Surrogate-model predictions

a TaSi2 (10-11) [P6422]/CdS (10-10) [P63mc] junction was studied in ML-r2SCAN+rVV10 (remark: this method failed a lab check: work of separation), where its separation work equals 1.12 J/m².
Within ML-r2SCAN+rVV10, R-3m ScAlCO(01-12) on I41/amd ThSiO4(110) is found to have a separation work of 0.98 J/m².
Fm-3m LaMg3(110) on P-3m1 CaCd2P2(0001) was studied in ML-r2SCAN+rVV10 (remark: this method failed a lab check: work of separation), where its separation work equals 1.35 J/m².
Within ML-r2SCAN+rVV10, a TiSi2 (001) [Cmcm]/ZrRu (100) [Pm-3m] junction is found to have a separation work of 4.53 J/m².
Im-3m Ra(110) on P63/mmc Ti2InN(0001) was studied in ML-r2SCAN+rVV10, where its separation work equals 1.54 J/m².
Within ML-r2SCAN+rVV10, a MnPt (110) [P4/mmm]/Nb2Se3 (10-1) [P21/m] junction is found to have a separation work of 1.41 J/m².
Within ML-r2SCAN+rVV10, a LaZn (111) [Pm-3m]/TiB (101) [Pnma] junction is found to have a separation work of 3.04 J/m².
a LaBO3 (011) [Pnma]/Mg2SiO4 (100) [Pnma] junction was studied in ML-r2SCAN+rVV10, where its separation work equals 2.01 J/m².
a SnF4 (001) [I4/mmm]/Sb2Se3 (100) [Pnma] junction was studied in ML-r2SCAN+rVV10, where its separation work equals 0.21 J/m².
Within ML-r2SCAN+rVV10, I4/mcm CuAl2(110) on P4/nmm LaOF(101) (remark: this method failed a lab check: work of separation) is found to have a separation work of 1.23 J/m².
Within ML-r2SCAN+rVV10, a Ru7B3 (0001) [P63mc]/CaO2H2 (0001) [P-3m1] junction (remark: this method failed a lab check: work of separation) is found to have a separation work of 0.95 J/m².
Within ML-r2SCAN+rVV10, a RuAl (111) [Pm-3m]/Li2CeP2 (0001) [P-3m1] junction (remark: this method failed a lab check: work of separation) is found to have a separation work of 3.63 J/m².
Fm-3m CoSi2(111) on Pnma PbCl2(100) was studied in ML-r2SCAN+rVV10 (remark: this method failed a lab check: work of separation), where its separation work equals 0.47 J/m².
Within ML-r2SCAN+rVV10, a Cu (100) [Fm-3m]/Po (100) [Pm-3m] junction is found to have a separation work of 1.53 J/m².
a Mg (0001) [P63/mmc]/Ba2Bi2O5 (011) [P21/c] junction was studied in ML-r2SCAN+rVV10 (remark: this method failed a lab check: work of separation), where its separation work equals 0.77 J/m².
a W (111) [Im-3m]/ZnSe (110) [F-43m] junction was studied in ML-r2SCAN+rVV10 (remark: this method failed a lab check: work of separation), where its separation work equals 2.1 J/m².